compound  space group  theory  electron band mass [m_e]
BeMg₁₅B₁₄₄N₁₆  No. 160  ML-DFT (r2SCAN)  0.63
Re₃Sr₅O₁₅F  No. 83  ML-DFT (r2SCAN)  4.5
SiSn₇Se₁₆  No. 61  ML-DFT (r2SCAN)  0.250
U₄S₈Br₇Cl  No. 162  ML-r2SCAN+rVV10  25.1